Surrogate-model predictions

Q: What does ML-r2SCAN give for W_i diffusion in indium phosphide (2+ charge state)?
A: The migration barrier is 1.17 eV.

Task: estimate the ML-r2SCAN result for Si_i diffusion in zinc oxide (2+ charge state).
Answer: migration barrier 0.99 eV

Task: estimate the ML-estimated r2SCAN result for interstitial vanadium diffusion in rhombohedral lanthanum aluminate [R-3c, #167] (2+ charge state).
Answer: migration barrier 2.32 eV

Task: estimate the ML-predicted r2SCAN result for vanadium migration by the interstitial mechanism in SnO [P4/nmm] (tetragonal, charge +3).
Answer: migration barrier 0.91 eV